Machine-learning estimates, not calculations

We ran ML-hybrid DFT (HSE06) on the vanadium interstitial paired with the vanadium interstitial in elemental silicon and found that its E_b (vanadiumᵢ[0] + vanadiumᵢ[1+] → (vanadiumᵢ-vanadiumᵢ)[1+], energy released on pairing) is 1.26 eV. We ran ML-predicted HSE06 on a nearest-neighbor pair of substitutional S on the O sublattice and Mo substituting for Hf in baddeleyite-type HfO2 and found that its complex binding energy with E_F at the host's own trapped hole's level is -2.97 eV. When one F atom in an interstitial position immediately neighbouring one Li atom in an interstitial position in β-Ga2O3 is calculated with estimated HSE06, the energy released by the reaction F_i(0) + Li_i(+1) → F_i–Li_i(+1) is 0.37 eV. We ran surrogate HSE06 on the 1NN complex of Sc occupying one Al site with the Ni_i defect in alpha-Al2O3 and found that its fixed-charge binding energy for Sc_Al(0) + Ni_i(+3) → Sc_Al–Ni_i(+3) is 0.24 eV. When the F interstitial directly beside the Cd-on-Ca substitution in alpha-CaF2 is calculated with ML-HSE06, the Fermi-level-dependent binding energy at the conduction band's bottom is -0.55 eV. We ran ML-estimated HSE06 on Ge on Hf's site next to Si on Hf's site in hafnon, HfSiO4 and found that its binding energy of the +1 complex is 0.38 eV. We ran ML-estimated HSE06 on Hf on the La site paired with a Fe interstitial in hexagonal La2O3 in P-3m1 and found that its binding energy for all-neutral constituents is 0.58 eV. When a nearest-neighbor pair of interstitial Li and Sc at a Zr site in monoclinic ZrO2 in P21/c is calculated with ML-predicted HSE06, the binding energy with the Fermi level at mid-gap is 0.48 eV. When Hf on Ga's site next to interstitial Ni in wurtzite GaN is calculated with ML-estimated HSE06, the pair binding energy (Hf_Ga(+1) + Ni_i(+2) → Hf_Ga–Ni_i(+3)) is -1.09 eV. We ran surrogate HSE06 on the Ca-on-Mg substitution with a vacant O site as its nearest neighbour in rock-salt MgO and found that its binding energy for Ca_Mg(0) + v_O(0) → Ca_Mg–v_O(0) is 0.1 eV. When a Sc atom occupying a Ga site next to an extra, interstitial C atom in zinc-blende GaAs is calculated with ML-HSE06, the association energy for Sc_Ga(0) + C_i(0) → Sc_Ga–C_i(0) is 0.39 eV. When a single Li interstitial next to C at a site normally held by Si in α-quartz SiO2 in P3221 is calculated with ML-estimated HSE06, the binding energy (positive if they attract) (Fermi level at the conduction band's bottom) is 2.07 eV.